These calculated values have been blurred a little, so none is exact.

Approximate HSE06 predicts the bulk-to-interface segregation energy ΔE_seg (GaAs bulk reference) for aluminum sitting on gallium or indium sites where the In₀.₅Ga₀.₅P layer meets the underlying GaAs(001) (1.56·10¹⁴ at./cm²) to be -0.2 eV.
Based on approximate r2SCAN, the bulk-to-interface segregation energy ΔE_seg (Si₀.₇₅Ge₀.₂₅ bulk reference) for the Si₀.₇₅Ge₀.₂₅/Si(001) heterostructure with an interfacial Ge or Si atom replaced by N (1.69·10¹⁴ at./cm²) (remark: another sort of site lies lower; the alloy is an ordered stand-in; a nearly equal site gives another shift) is estimated at -0.07 eV.
We report the approximate r2SCAN energy change on moving the impurity from bulk silicon to the interface for Zn_Ge or Zn_Si at the interface between Si and the Si₀.₇₅Ge₀.₂₅(001) substrate (0.83·10¹⁴ at./cm²) (remark: the alloy is an ordered stand-in) as about -0.2 eV.
The bulk-to-interface segregation energy ΔE_seg (GaN bulk reference) obtained with approximate HSE06 for Bi in place of N at the interface of AlN on GaN(0001) (2.85×10¹⁴ per cm²) is -0.05 eV.
Within the approximate HSE06 approximation, the bulk-to-interface segregation energy ΔE_seg (GaAs bulk reference) for N substituting for As at the AlAs/GaAs(001) heterointerface (1.56·10¹⁴ at./cm²) takes the value about -1.15 eV.
Applied to the Li interstitial at the interface between Si₀.₅Ge₀.₅ and the Si(110) substrate (1.19·10¹⁴ at./cm²) (remark: the alloy is an ordered stand-in), approximate r2SCAN gives the bulk-to-interface segregation energy ΔE_seg (Si₀.₅Ge₀.₅ bulk reference) as -0.06 eV.
Checked the approximate r2SCAN energy change on moving the impurity from bulk germanium to the interface for the Ge/Si(110) heterostructure with an interfacial Ge or Si atom replaced by S (0.8·10¹⁴ at./cm²) and got 0.21 eV.
With approximate r2SCAN, the bulk-to-interface segregation energy ΔE_seg (GaAs bulk reference) for boron sitting on aluminum or gallium sites where the Al₀.₅Ga₀.₅As layer meets the underlying GaAs(001) (1.56·10¹⁴ at./cm²) is -0.06 eV.
With exchange and correlation described by approximate r2SCAN, the bulk-to-interface segregation energy ΔE_seg (In₀.₅Al₀.₅As bulk reference) for bismuth sitting on arsenic or phosphorus sites where the In₀.₅Al₀.₅As layer meets the underlying InP(001) (0.72·10¹⁴ at./cm²) is -0.1 eV.
Turning to indium sitting on aluminum or gallium sites where the AlN layer meets the underlying GaN(0001) (2.85·10¹⁴ at./cm²), the approximate r2SCAN bulk-to-interface segregation energy ΔE_seg (AlN bulk reference) amounts to about -0.1 eV.
The value we adopt for the approximate r2SCAN bulk-to-interface segregation energy ΔE_seg (In₀.₅Ga₀.₅As bulk reference) of Zn in place of Al, Ga or In at the interface of In0.5Al0.5As on In0.5Ga0.5As(001) (1.44×10¹⁴ per cm²) is 0.07 eV.
At the approximate HSE06 level, the energy change on moving the impurity from bulk silicon to the interface for Cl as an interstitial at the interface of Si on Si0.75Ge0.25(001) (1.66×10¹⁴ per cm²) (remark: the alloy is an ordered stand-in) is about -0.04 eV.
With approximate r2SCAN, the bulk-to-interface segregation energy ΔE_seg (InP bulk reference) for the In₀.₅Ga₀.₅As/InP(001) heterojunction with an interfacial F interstitial (0.72·10¹⁴ at./cm²) is -0.16 eV.
Approximate HSE06 energy change on moving the impurity from bulk silicon to the interface for the Na interstitial at the interface between Si₀.₇₅Ge₀.₂₅ and the Si(001) substrate (1.69·10¹⁴ at./cm²) (remark: the alloy is an ordered stand-in): -0.19 eV.
Approximate r2SCAN predicts the energy change on moving the impurity from bulk germanium to the interface for Cl in an interfacial interstitial site of the Ge-on-Si(110) heterostructure (0.8·10¹⁴ at./cm²) (remark: another sort of site lies lower) to be about 0.0 eV.
Within approximate r2SCAN, the bulk-to-interface segregation energy ΔE_seg (GaAs bulk reference) for O in place of As at the interface of Al0.5Ga0.5As on GaAs(001) (0.78×10¹⁴ per cm²) comes to -1.07 eV.
Using approximate r2SCAN, we find that the bulk-to-interface segregation energy ΔE_seg (In₀.₅Al₀.₅As bulk reference) for beryllium sitting on aluminum or indium sites where the In₀.₅Al₀.₅As layer meets the underlying InP(001) (1.43·10¹⁴ at./cm²) is about -0.10 eV.
